Machine-learning estimates for real and hypothetical materials (not simulated directly):

With ML-r²SCAN+SOC, we obtain for K2LiAsS4 (Fddd) a valence-band spin splitting Δv of 0.00 meV. With ML-r²SCAN+SOC, we obtain for CaGe3Cl8 (R-3m) a valence-band spin splitting Δv of 0.00 meV. With ML-r²SCAN+SOC, we obtain for YAl3C3 (P63mc) a valence-band spin splitting Δv of 0.02 meV. With ML-r²SCAN+SOC, we obtain for CuRb3SiSe2S2 (P21/c, #14) a valence-band spin splitting Δv of 0.00 meV. Calculations on K2Fr4SbAs (P-4, #81) with ML-r²SCAN+SOC yield a valence-band spin splitting Δv of 1.41 meV. With ML-r²SCAN+SOC, we obtain for C9H18Br2N6OTe (P-1, #2) a valence-band spin splitting Δv of 0.00 meV. Calculations on KInS2O6 (Pnma, #62) with ML-r²SCAN+SOC yield a valence-band spin splitting Δv of 0.00 meV. With ML-r²SCAN+SOC, we obtain for LaBaI5 (C2/c, #15) a valence-band spin splitting Δv of 0.00 meV. With ML-r²SCAN+SOC, we obtain for C15H14Br2O4 (P1, #1) a valence-band spin splitting Δv of 0.72 meV. Calculations on In4SrSi2S8 (R-3m, #166) with ML-r²SCAN+SOC yield a valence-band spin splitting Δv of 0.00 meV. Calculations on LiCaGaHg2IrF13 (P-1) with ML-r²SCAN+SOC yield a valence-band spin splitting Δv of 0.00 meV. With ML-r²SCAN+SOC, we obtain for Au5CsS8 (C2/m, #12) a valence-band spin splitting Δv of 0.00 meV. With ML-r²SCAN+SOC, we obtain for KCs3Cu2P2 (Pm) a valence-band spin splitting Δv of 0.06 meV. With ML-r²SCAN+SOC, we obtain for Ti2PdPtSn2 (Pm) a valence-band spin splitting Δv of 0.00 meV. Calculations on K2SiF6 (P321) with ML-r²SCAN+SOC yield a valence-band spin splitting Δv of 0.11 meV. With ML-r²SCAN+SOC, we obtain for ZrHfFeS5 (C2/m, #12) a valence-band spin splitting Δv of 0.00 meV. With ML-r²SCAN+SOC, we obtain for Sn2OS (Pmn21, #31) a valence-band spin splitting Δv of 0.24 meV. Calculations on HfPoGe2O8 (I-4m2, #119) with ML-r²SCAN+SOC yield a valence-band spin splitting Δv of 6.20 meV. With ML-r²SCAN+SOC, we obtain for MgSr2Te2F2 (P-4m2, #115) a valence-band spin splitting Δv of 0.02 meV. With ML-r²SCAN+SOC, we obtain for CrH3 (Pnnm) a valence-band spin splitting Δv of 0.00 meV. With ML-r²SCAN+SOC, we obtain for ZrCa7N6 (Ibam, #72) a valence-band spin splitting Δv of 0.00 meV. Calculations on RbScC2O6 (C2/c, #15) with ML-r²SCAN+SOC yield a valence-band spin splitting Δv of 0.00 meV. With ML-r²SCAN+SOC, we obtain for WAlAcO6 (P-31c, #163) a valence-band spin splitting Δv of 0.00 meV. Calculations on K2P3 (Fmmm, #69) with ML-r²SCAN+SOC yield a valence-band spin splitting Δv of 0.00 meV. With ML-r²SCAN+SOC, we obtain for Li2B2Te7 (C2/c, #15) a valence-band spin splitting Δv of 0.00 meV. Calculations on In3H34C13Br7N4 (Cc) with ML-r²SCAN+SOC yield a valence-band spin splitting Δv of 4.96 meV. With ML-r²SCAN+SOC, we obtain for Gd3NbO7 (Pnma) a valence-band spin splitting Δv of 0.00 meV. With ML-r²SCAN+SOC, we obtain for Ho2Te5O13 (P-1, #2) a valence-band spin splitting Δv of 0.00 meV. With ML-r²SCAN+SOC, we obtain for KSrCuBr4 (P21/m) a valence-band spin splitting Δv of 0.00 meV. Calculations on Nb4K12Te9Se4S3 (Imma, #74) with ML-r²SCAN+SOC yield a valence-band spin splitting Δv of 0.00 meV. With ML-r²SCAN+SOC, we obtain for K2ZnCl4 (P4/mmm) a valence-band spin splitting Δv of 0.00 meV. With ML-r²SCAN+SOC, we obtain for Rb2PdCl2F2 (Pmm2) a valence-band spin splitting Δv of 0.02 meV.